Approximate values from a learned model (not calculations)

ML-r²SCAN+rVV10 gives a (010)-oriented BaCuPuSe3 surface [Cmcm, orthorhombic] a surface energy of 0.7 J/m².
ML-r²SCAN predicts that a (110)-oriented HgZn4S5 surface [I-4, tetragonal] has a surface energy of 0.5 J/m².
ML-r²SCAN+rVV10 predicts that a (11-26)-oriented Hf4Zr3NbRu8 surface [R3, rhombohedral] has a surface energy of 2.9 J/m².
ML-r²SCAN predicts that a (110)-oriented ScAl2B6 surface [Pbam, orthorhombic] has a surface energy of 2.1 J/m².
ML-r²SCAN+U gives the (121) surface of TmGaO3 [Pnma] a surface energy of 1.5 J/m².
ML-r²SCAN gives the (001) surface of Pb3SnMo8O32 [C2] a surface energy of 0.4 J/m².
ML-r²SCAN predicts that a (0001)-oriented BeB2N2 surface [R-3m, rhombohedral] has a surface energy of 0.6 J/m².
ML-r²SCAN predicts that a (001)-oriented tapiolite iron(II) tantalate surface has a surface energy of 1.2 J/m².
ML-r²SCAN+U gives a (0001)-oriented CrRhO3 surface [R-3, rhombohedral] a surface energy of 1.6 J/m².
ML-r²SCAN predicts that a (01-12)-oriented CaTa2Ru3 surface [P-3m1, trigonal] has a surface energy of 2.1 J/m².
ML-r²SCAN predicts that the (010) surface plane of KBaPO4 (potassium barium phosphate) [Pnma, orthorhombic] has a surface energy of 0.6 J/m².
ML-r²SCAN predicts that a (001)-oriented AgPb2MnSe4 surface [I-42m, tetragonal] has a surface energy of 0.2 J/m².